Machine-learning estimates, not calculations

ML-estimated DFT (r2SCAN) predicts that chromium interstitial migration in bulk 2H-tungsten diselenide (+1 charge state) has a migration barrier of 0.94 eV. surrogate hybrid DFT (HSE06) gives the arsenic–vacancy pair moving on the phosphorus sublattice in zinc blende gallium phosphide (+1 charge state) a migration barrier of 2.87 eV. estimated hybrid DFT (HSE06) gives barium interstitial migration in hexagonal lanthanum oxide (+2 charge state) a migration barrier of 1.28 eV. ML-predicted DFT (r2SCAN) gives the barium–vacancy pair moving on the carbon sublattice in 4H-silicon carbide (-4 charge state) a migration barrier of 4.51 eV. estimated hybrid DFT (HSE06) gives vanadium interstitial migration in monoclinic zirconia (+2 charge state) a migration barrier of 2.7 eV. surrogate hybrid DFT (HSE06) gives boron interstitial migration in α-quartz germanium dioxide (+1 charge state) a migration barrier of 1.52 eV. surrogate hybrid DFT (HSE06) gives the barium–vacancy pair moving on the carbon sublattice in diamond-cubic carbon (+2 charge state) a migration barrier of 9.17 eV. surrogate DFT (r2SCAN) gives antimony interstitial migration in anatase titanium dioxide (+3 charge state) a migration barrier of 1.49 eV. surrogate DFT (r2SCAN) gives Br migration by the interstitial mechanism in ZrSiO4 (space group I41/amd) (zircon-type, charge +3) a migration barrier of 1.07 eV. surrogate DFT (r2SCAN) predicts that the copper–vacancy pair moving on the hafnium sublattice in polar orthorhombic hafnium oxide (-6 charge state) has a migration barrier of 2.24 eV. ML-DFT (r2SCAN) gives vanadium interstitial migration in bixbyite yttrium oxide (+1 charge state) a migration barrier of 1.68 eV. surrogate hybrid DFT (HSE06) gives ruthenium interstitial migration in zinc blende indium phosphide (+3 charge state) a migration barrier of 1.5 eV. ML-estimated DFT (r2SCAN) gives the tellurium–vacancy pair moving on the oxygen sublattice in β-gallium oxide (neutral) a migration barrier of 3.68 eV. ML-predicted hybrid DFT (HSE06) gives Hf migration by the interstitial mechanism in AlN (space group P63mc) (wurtzite, charge 0) a migration barrier of 1.92 eV. estimated hybrid DFT (HSE06) gives Ti migration by the interstitial mechanism in ZnTe (space group F-43m) (zinc-blende, charge 0) a migration barrier of 1.19 eV. ML-estimated DFT (r2SCAN) gives zirconium interstitial migration in garnet YAG (+4 charge state) a migration barrier of 1.69 eV.